Machine-learning estimates, not calculations

cubic GdSb(100) covered by hexagonal Ti₂InN(0001) by ML-r²SCAN+rVV10 → work of separation 2.94 J/m²
P6/mmm YSi2(10-11) on Im-3m Cr(110) by ML-r²SCAN+rVV10 → work of separation 3.05 J/m²
cubic BeS(110) covered by monoclinic TaON(100) by ML-r²SCAN+rVV10 → work of separation 1.58 J/m²
orthorhombic LaLuO₃(001) covered by cubic PrMg₂(110) by ML-r²SCAN+rVV10 (remark: this method failed a lab check: work of separation) → work of separation 1.75 J/m²
Cmcm HfSi2(001) on Fd-3m HfMo2(100) by ML-r²SCAN+rVV10 → work of separation 4.01 J/m²
orthorhombic Cu₃Al(100) covered by tetragonal TiAl(101) by ML-r²SCAN+rVV10 → work of separation 3.25 J/m²
rhombohedral B₆O(01-12) covered by tetragonal WO₃(001) by ML-r²SCAN+rVV10 → work of separation 2.23 J/m²
tetragonal NdOCl(001) covered by tetragonal Pt₃Ge(101) by ML-r²SCAN+rVV10 (remark: this method failed a lab check: work of separation) → work of separation 0.5 J/m²
monoclinic YTaO₄(001) covered by cubic ZnS(100) by ML-r²SCAN+rVV10 → work of separation 1.16 J/m²
P6/mmm YbSi2(11-20) on P4/mmm NbIr(101) by ML-r²SCAN+rVV10 → work of separation 3.04 J/m²
cubic Nb(110) covered by tetragonal Pt₂Si(101) by ML-r²SCAN+rVV10 → work of separation 3.86 J/m²
hexagonal Sc₂O₂S(0001) covered by cubic Rb₂PtCl₆(111) by ML-r²SCAN+rVV10 → work of separation 0.42 J/m²
cubic KZnF₃(100) covered by cubic ThTe(110) by ML-r²SCAN+rVV10 (remark: this method failed a lab check: work of separation) → work of separation 1.36 J/m²
cubic LiTl(110) covered by monoclinic Nb₂Se(100) by ML-r²SCAN+rVV10 → work of separation 1.37 J/m²
tetragonal Na₂HgO₂(110) covered by cubic HoTl(111) by ML-r²SCAN+rVV10 (remark: this method failed a lab check: work of separation) → work of separation 1.72 J/m²
Tl(0001) in contact with Si-terminated Ti₃SiC₂(0001) (312 MAX structure) by ML-r²SCAN+rVV10 (remark: this method has passed no lab check, and failed one on pairs that react) → work of separation 1.31 J/m²